Learned estimates of DFT results for possibly hypothetical materials (not calculations).

With ML-r2SCAN+rVV10, we obtain for Fm-3m ScB12(111) on Im-3m Fe(111) (remark: this method failed a lab check) an interfacial work of separation of 4.8 J/m2.
Calculations on tetragonal CuTa12Ge2P10(101) (I4/mmm, no. 139) with ML-r2SCAN+rVV10 yield an electron work function of 4.5 eV.
With ML-r2SCAN+rVV10, we obtain for monoclinic GaSi3N5 (P2/m, no. 10) an estimated energy gap of 2.8 eV.
With ML-r2SCAN+rVV10 with HSE06 band edges, we obtain for a film of KF(100) on hexagonal CuI(10-10) a valence band offset ΔEv (positive if lower in CuI) of -3.4 eV.